Machine-learning estimates:

When the (001) face of titanium dioxide (TiO₂) (No. 61) (from the bulk band edges) is calculated with ML-HSE06, the ionisation energy is 8.50 eV.
When the PtGeTe (010) surface (No. 29) (from the bulk band edges) is calculated with ML-HSE06, the ionisation energy is 5.34 eV.
When the Li₄Fe₃CrO₈ (311) surface (No. 51) (from the bulk band edges) is calculated with ML-r2SCAN+U, the ionisation energy is 4.83 eV.
When the Ra₇NbGe₂N₉ (111) surface (No. 11) (from the bulk band edges) is calculated with ML-HSE06, the ionisation energy is 2.33 eV.
When the Ge₂PbS₄ (010) surface (No. 12) (from the bulk band edges) is calculated with ML-r2SCAN+rVV10, the ionisation energy is 5.29 eV.
When the (001) surface of Ni3(BO3)2 (Pnnm) (from the bulk band edges) is calculated with ML-r2SCAN+U, the ionisation energy is 6.05 eV.
We ran ML-r²SCAN on the (110) surface of SmVO4 (C2/c) (from the bulk band edges) (remark: 4f levels left out) and found that its ionisation energy is 5.81 eV.
When the (01-12) surface of Mg3MnO4 (R-3m) (from the bulk band edges) is calculated with ML-HSE06, the ionisation energy is 5.17 eV.
We ran ML-r²SCAN on the (010) surface of BeZn2Ag2GeS4O2 (Pc) (from the bulk band edges) and found that its ionisation energy is 6.16 eV.
We ran ML-HSE06 on the (310) surface of GaAl2N3 (Cmc21) (from the bulk band edges) and found that its ionisation energy is 6.73 eV.
We ran ML-r²SCAN on the CuHo₂PdO₅ (100) surface (No. 127) (from the bulk band edges) (remark: 4f levels left out) and found that its ionisation energy is 4.41 eV.
We ran ML-r²SCAN on the BaSrGe (031) surface (No. 62) (from the bulk band edges) and found that its ionisation energy is 2.45 eV.